Learned estimates of DFT results for materials that may not exist (not calculations):

* Nb7SnPd21Ru4Pt3 (space group P4/mmm): ML-r2SCAN elastic shear modulus 96 GPa
* AuAlSe2 (space group P42/m), (100) surface: ML-r2SCAN ionization potential (IP) 6.2 eV
* Sr3GeTi2Si3O15 (space group C2/c), (0 1 0) surface plane: ML-r2SCAN ionization potential (IP) 6.3 eV
* ZrS3 monolayer/Sb(01-12) interface: ML-r2SCAN+rVV10 with HSE06 band edges (remark: this method failed a lab check) ΦBn 0.1 eV
* Ba2BrCl3 (space group P-4m2): ML-HSE06 estimated energy gap 6.2 eV
* Sr4LuGdGa2O10 (space group P-1): ML-r2SCAN K0 109 GPa
* TeP3 (space group Cm): ML-r2SCAN+rVV10 elastic shear modulus 15 GPa
* Cd3ZnS4 (space group I-42m), vacancy on the zinc sublattice, at the allowed chemical potentials that minimize its formation energy: ML-r2SCAN+rVV10 with HSE06 band edges (remark: further charges may be stable) midgap formation energy 2.1 eV
* Sr5Zn9Ge8Pt2Au2 (space group I-4m2): ML-r2SCAN elastic shear modulus 32 GPa
* KCo(SO4)2 (space group P-3): ML-HSE06 estimated energy gap 3.0 eV
* a-ScO1.29N0.14 in contact with AlGaAs2: ML-r2SCAN with hybrid band edges (remark: a learned potential made the glass; this method failed a lab check) conduction band offset (barrier for electrons) 1.1 eV
* amorphous Sb75Ti22Sr3 oxide: ML-r2SCAN (remark: a learned potential made the glass) estimated electronic gap counting tail states 2.6 eV
* Ba6LaIn3Ag2Ru2 (space group C2/m): ML-r2SCAN enthalpy of formation -0.3 eV per atom
* BiAsS3 (space group Pnma), neutral vacancy on the bismuth sublattice, Bi-rich: ML-r2SCAN+rVV10 E_form 2.6 eV
* LiCoNi4Y6 (space group P4/mmm): ML-PBEsol enthalpy of formation -0.3 eV per atom
* Ho6TmS8 (space group Fm-3m): ML-r2SCAN intrinsic resistivity at 300 K 27 μΩ cm